Machine-learning estimates.

1. Sc12P3PtI24 (P-1): ML-PBEsol+U (remark: without LO-TO splitting) maximum zone-center phonon frequency (no LO-TO splitting) 339 1/cm
2. ordered Hg0.5Zn4.5InTe6 (R3m): ML-r²SCAN E_form -0.50 eV/atom
3. Mn2Pt9Ag (P4/mmm): ML-r²SCAN E_form -0.34 eV/atom
4. fcc germanium, dilute limit of As doping: ML-r²SCAN solution energy referenced to the solute's elemental chemical potential 0.21 eV
5. SrYO(GaO3) (Pnma): ML-r²SCAN ε(0) 11.5
6. Sr7NbSi2N9 (P21/m), Nb on Sr's site: ML-r2SCAN with HSE06 band edges (remark: further charges may be stable) (0/+1) donor level above the valence band 2.42 eV
7. Se0.45Ge0.26As0.22Si0.07 glass: ML-r2SCAN+D3 (remark: a learned potential made the glass) form. energy -0.11 eV/atom
8. Cs2PrSmZrTe6 (P-1): ML-r²SCAN electronic part of the relative permittivity at the r²SCAN level 7.01
9. ZnIn2GeP4 (I-4): ML-r2SCANh (remark: without LO-TO splitting) maximum zone-center phonon frequency (no LO-TO splitting) 370 1/cm
10. strontium thorate (R3c), (11-20) slab: ML-r2SCAN+rVV10 ionisation energy 5.06 eV
11. TiPdB (I2_12_12_1): ML-r2SCAN, quasi-harmonic to first order direction-averaged linear expansion coefficient αL(300 K) computed with the r2SCAN functional 8.2 10⁻⁶/K
12. Ge (110) contacted by ZrGe: ML-r2SCAN with HSE06 band edges (remark: this method failed a lab check) n-type Schottky barrier 0.53 eV